Estimates for ideal, clean interfaces

We ran estimated r2SCAN+rVV10 on Immm LiC(112) on Fm-3m Rb2O(110) and found that its work of separation is 0.74 J/m².

We ran estimated r2SCAN+rVV10 on a film of fluorite-type NiSi₂ (110) on tetragonal MgF₂ (100) (remark: this method failed a lab check: work of separation) and found that its work of separation is 0.26 J/m².

When a film of tetragonal Y₂BiO₂ (001) on rhombohedral MoB₂ (10-14) is calculated with estimated r2SCAN+rVV10, the work of separation is 2.52 J/m².

When a film of PuBr3-type DyCl₃ (010) on rhombohedral Bi₂Te₃ (0001) is calculated with estimated r2SCAN+rVV10, the work of separation is 0.19 J/m².

We ran estimated r2SCAN+rVV10 on a film of tetragonal Nb₅Se₄ (110) on cubic HfC (100) and found that its work of separation is 1.52 J/m².

When a film of tetragonal Cr₅B₃ (101) on antifluorite Ir₂P (110) is calculated with estimated r2SCAN+rVV10, the work of separation is 4.56 J/m².

We ran estimated r2SCAN+rVV10 on a film of fcc Pb (100) on rhombohedral BaTiF₆ (10-10) (remark: this method failed a lab check: work of separation) and found that its work of separation is 0.24 J/m².

We ran estimated r2SCAN+rVV10 on P6/mmm YGa2(11-20) on Pnma Pt3Ge2(001) and found that its work of separation is 2.36 J/m².

We ran estimated r2SCAN+rVV10 on a film of InSe (0001) [P6₃/mmc] on orthorhombic BeSiN₂ (010) and found that its work of separation is 0.35 J/m².

When a film of bcc Cr (110) on orthorhombic YAlO₃ (100) is calculated with estimated r2SCAN+rVV10 (remark: this method failed a lab check: work of separation), the work of separation is 2.06 J/m².

We ran estimated r2SCAN+rVV10 on a film of zinc-blende ZnTe (110) on tetragonal Cu₂HgGeS₄ (110) and found that its work of separation is 0.61 J/m².

When a film of rhombohedral RbHoS₂ (10-14) on monoclinic As₂Se₃ (010) is calculated with estimated r2SCAN+rVV10, the work of separation is 0.34 J/m².